# A fitted model's guesses for real and hypothetical materials

ML-r2SCAN run on SnCuAg2 in I4/mmm finished: bulk elastic modulus = 95 GPa
ML-r2SCAN run on Nd2Ta3AlO12 in C222_1 finished: optical permittivity ε_opt = 4.50